Machine-learning estimates, not calculations

ML-predicted r²SCAN+rVV10 gives MoC(10-10) with a Hf2Si(001) overlayer an ideal work of separation of 5.54 J/m².
ML-predicted r²SCAN+rVV10 gives RbYS2(10-14) with an AlSb(110) overlayer an ideal work of separation of 0.49 J/m².
ML-predicted r²SCAN+rVV10 predicts that NdPt2(110) with an Ag(110) overlayer has an ideal work of separation of 2.28 J/m².
ML-predicted r²SCAN+rVV10 predicts that I41/amd MoB(001) on R-3m Y2C(0001) has an ideal work of separation of 3.43 J/m².
ML-predicted r²SCAN+rVV10 predicts that I4/mmm In(001) on Cmcm NaAlF4(010) (remark: this method failed a lab check: work of separation) has an ideal work of separation of 0.19 J/m².
ML-predicted r²SCAN+rVV10 gives W5Si3(100) with a δ-NbN(100) overlayer an ideal work of separation of 2.03 J/m².
ML-predicted r²SCAN+rVV10 gives Si(100) with a RbLaO2(0001) overlayer an ideal work of separation of 0.57 J/m².
ML-predicted r²SCAN+rVV10 predicts that Rh2O3(100) with a SrZnF4(001) overlayer has an ideal work of separation of 1.7 J/m².
ML-predicted r²SCAN+rVV10 gives Pnma TiSi(110) on R-3c GaF3(01-12) (remark: this method failed a lab check: work of separation) an ideal work of separation of 1.2 J/m².
ML-predicted r²SCAN+rVV10 gives hexagonal CdS(11-20) with an AgCd2GaS4(100) overlayer an ideal work of separation of 1.11 J/m².
ML-predicted r²SCAN+rVV10 gives SrRuO3(100) with a Cs(110) overlayer an ideal work of separation of 1.2 J/m².
ML-predicted r²SCAN+rVV10 gives Nd2O2Se(0001) with a NbP(001) overlayer (remark: this method failed a lab check: work of separation) an ideal work of separation of 2.14 J/m².